Estimates for ideal, clean interfaces

Compound & Method & Work of interfacial separation [J m-2] \\
\hline
Pm-3m TlCl(110) on Fm-3m SrO(100) & ML-estimated r²SCAN+rVV10 & 0.61 \\
Pm-3m Ba3SnO(100) on Pm-3n Nb3Te(110) & ML-estimated r²SCAN+rVV10 & 2.14 \\